These calculated values have been blurred a little, so none is exact.

For the ideal work of separation (W_sep) for the BeO(10−10) (wurtzite structure)–Ni(111) interface (remark: this method failed a lab check: a work of adhesion's change between two substrates), the approximate r²SCAN+rVV10 value is 0.5 J/m².
Question: For an oxygen vacancy defect in zircon (ZrSiO4), what is the (0/2+) transition level above the valence band in approximate DFT (r2SCAN)? Answer: about 2.3 eV.
The table lists the approximate hybrid DFT (HSE06) pairing energy (positive = bound) for neutral pair from neutral constituents for a germanium-for-yttrium substitution complexed with an yttrium vacancy defect in cubic yttrium sesquioxide (Ia-3, cubic) (remark: the host may rearrange around Ge_Y–v_Y(0)) as 3.27 eV.
Based on approximate hybrid DFT (HSE06), the pairing energy (positive = bound) for neutral pair from neutral constituents for Mg on Ga's site next to a vacancy of O in β-Ga2O3 (C2/m) is estimated at about 2.07 eV.
With exchange and correlation described by approximate hybrid DFT (HSE06), the shift in band alignment of Si0.75Ge0.25 with respect to silicon for the Si0.75Ge0.25/Si(001) heterojunction with C on an interfacial Ge or Si site (sheet concentration of 1.69×10¹⁴ atoms/cm²) (remark: the alloy is an ordered stand-in) is about 0.00 eV.
The approximate r²SCAN (VASP, relaxed) result for the dopant segregation energy referenced to the bulk of P for Si in plane 2 (site 2, with 1 Ti and 4 Si as neighbours) at a contact of amorphous Ti0.50Si0.50 on Si, sample 7 is -0.75 eV.
Method: approximate hybrid DFT (HSE06); property: pairing energy (positive = bound) for neutral pair from neutral constituents; structure: a beryllium-for-gallium substitution complexed with an interstitial hydrogen atom in GaSb (gallium(III) antimonide); value: about 1.22 eV.
[approximate hybrid DFT (HSE06)] The pairing energy (positive = bound) for E_F = E_v + E_g/2 for Al on Hf's site next to Mg on Hf's site in monoclinic HfO2 (P21/c) is about 0.00 eV.
Question: For Hf migration by the vacancy mechanism in GaSb (F-43m, zinc-blende, on Ga's site, paired with a vacancy of Ga, charge -2) (remark: At the lowest form or the saddle a carrier is only weakly bound, and spreads over much of the supercell), what is the highest transition-state energy among solute hops in approximate hybrid DFT (HSE06)? Answer: about 1.46 eV.
For a nitrogen vacancy defect complexed with an interstitial hydrogen atom in AlN (aluminium nitride), approximate PBE0 gives the pairing energy (positive = bound) for Vac_{N}^{•} + H_{i}′ ⇌ (Vac_{N}-H_{i})^{×} as 1.79 eV.
System: an aluminum-for-zinc substitution complexed with a zinc vacancy defect in InGaZnO4 (indium gallium zinc oxide) (P2/m, monoclinic, modeled as an ordered alloy); functional: approximate DFT (r2SCAN); E(d = 4.61 Å) − E(nearest pair) for q = -1 (lowest found): about 0.30 eV.
With exchange and correlation described by approximate hybrid DFT (HSE06), the pairing energy (positive = bound) for neutral pair from neutral constituents for Te on Si's site next to interstitial F in diamond cubic Si (Fd-3m) is about 2.09 eV.
Property: pairing energy (positive = bound) for C_{O}′′ + F_{O}′ ⇌ (C_{O}-F_{O})′′′; system: C on O's site next to F on O's site in alpha-Al2O3 (R-3c); approximate hybrid DFT (HSE06) value: about 0.8 eV.
The approximate r²SCAN+rVV10 with HSE06 band edges E_c − E_F at the interface for Pnma NiSi(001) on I4/mmm Sr2ZnN2(001) (remark: this method failed a lab check: a barrier's change between two metals on one substrate) is about 0.52 eV.
Result for interstitial O at the Si0.5Ge0.5/Si(111) interface (sheet concentration of 1.95×10¹⁴ atoms/cm²) (remark: the alloy is an ordered stand-in), approximate DFT (r2SCAN) level, impurity energy in bulk Si0.5Ge0.5 relative to bulk silicon: -0.38 eV.
The value we adopt for the approximate hybrid DFT (HSE06) pairing energy (positive = bound) for neutral pair from neutral constituents of a scandium-for-aluminum substitution complexed with a silicon-for-aluminum substitution in AlN (aluminium nitride) is about 0.7 eV.
The predicted conduction band offset (Hg0.25Mg0.75S0.0625Se0.9375 relative to InP) for InP/Hg0.25Mg0.75S0.0625Se0.9375 on InP(110) (remark: this method failed a lab check: barrier for electrons), using approximate HSE06 with spin–orbit coupling, is 0.18 eV.
